Task: estimate the ML-HSE06 + spin-orbit coupling result for Sn0.0625Ge0.9375/Ge0.84375Si0.15625 on a (110) GaAs substrate (remark: this method failed a lab check).
Answer: valence band step from Si0.15625Ge0.84375 to Ge0.9375Sn0.0625 0.24 eV

Q: What does ML-HSE06 + spin-orbit coupling give for In0.125Ga0.875As0.6875Sb0.3125/GaSb0.875As0.125 on a (001) AlAs0.125Sb0.875 substrate (remark: this method failed a lab check)?
A: The valence band step from GaAs0.125Sb0.875 to In0.125Ga0.875As0.6875Sb0.3125 is -0.11 eV.

Q: What does ML-HSE06 + spin-orbit coupling give for ZnS0.0625Se0.9375/Hg0.3125Zn0.6875S0.125Se0.875 on GaAs(001) (remark: this method failed a lab check)?
A: The valence band step from Hg0.3125Zn0.6875S0.125Se0.875 to ZnS0.0625Se0.9375 is -0.24 eV.

Q: What does ML-HSE06 + spin-orbit coupling give for In0.5Ga0.5As/In0.25Ga0.75P on Zn0.625Cd0.375Se(001) (remark: this method failed a lab check)?
A: The valence band step from In0.25Ga0.75P to In0.5Ga0.5As is 0.28 eV.